Predictions of a model fitted to DFT for real and hypothetical materials (not simulated directly).

## cubic TlBr (110)/monoclinic ZnV2O6 (001) stack
ML-r²SCAN+rVV10 with HSE06 band edges results
conduction band lineup (TlBr measured from ZnV2O6): -0.3 eV

## CsSbSe2 (C2/c)
ML-r²SCAN+rVV10 shifted to the HSE06 gap results
direct-transition absorption onset at α = 10 × 10⁴ cm⁻¹: 2.7 eV

## GaPdZr (I4mm)
ML-r2SCAN meta-GGA results
cohesive energy including spin-orbit coupling: 4.9 eV per atom

## Ti7Ba2O16 (R-3)
ML-r2SCAN meta-GGA results
transverse sound velocity: 3.9 km/s

## rhombohedral YOF (0001)/cubic Ge (110), coincidence cell 2
ML-r²SCAN+rVV10 results
dipole potential step across the interface: -0.7 eV

## LaMgSbO (P42/mmc)
ML-r2SCAN meta-GGA results
minimum lattice thermal conductivity κ_min: 0.68 W/(m·K)

## Au3Pd4CuFe4Ga10 (Pm)
ML-r2SCAN meta-GGA results
absorption cross section per particle volume (C_abs/V) for a small sphere immersed in water, 700 to 1350 nm: 4.3 μm²/μm³

## Ni2Ti (Immm)
ML-r2SCAN meta-GGA results
first-moment Debye temperature: 377 K

## Ca3BiO3P (P63/mmc), at T = 300 K
ML-r2SCAN meta-GGA results
lattice thermal conductivity κl in the c direction: 2.3 W/(m·K)

## SrCa4Co2N4 (P4/ncc)
ML-r2SCAN meta-GGA results
vibrational free energy at 298 K: 15 meV/atom

## Ca2Ba2PSbSe (I4mm)
ML-r²SCAN+rVV10 and r²SCAN results
maximum thickness-shear electromechanical coupling coefficient k²: 0 %

## Zn2LaLi2Si2 (R-3m)
ML-r2SCAN meta-GGA results
lowest plasmon energy: 13 eV

## MgZn2F6 (P-31m)
ML-r2SCAN meta-GGA results
predicted Eg^dir: 5.7 eV

## NbTe6Cl3 (C2/c), at T = 300 K
ML-r²SCAN+rVV10 results
frequency at 50% cumulative lattice thermal conductivity: 24 cm⁻¹

## HgNa2O2 (Immm)
ML-r²SCAN shifted to the HSE06 gap results
optical birefringence at 589 nm: 0.5

## ScSbS4 (P-1)
ML-r²SCAN+rVV10 results
longitudinal wave speed cL: 3.9 km/s